Estimated by a model fitted to DFT

ML-predicted r²SCAN+rVV10 run on film of tetragonal NbP(103) on cubic TaC(100) finished: work of separation W_sep = 1.59 J/m^2
ML-predicted r²SCAN+rVV10 run on Pmn21 TaIrTe4(001) on Immm Rb2PtS2(011) (remark: this method failed a lab check: work of separation) finished: work of separation W_sep = 0.37 J/m^2
ML-predicted r²SCAN+rVV10 run on film of tetragonal W5Si3(100) on orthorhombic TiSi(001) finished: work of separation W_sep = 2.56 J/m^2
ML-predicted r²SCAN+rVV10 run on P63/mmc Mg(10-10) on Fm-3m Rb2TeCl6(100) (remark: this method failed a lab check: work of separation) finished: work of separation W_sep = 0.3 J/m^2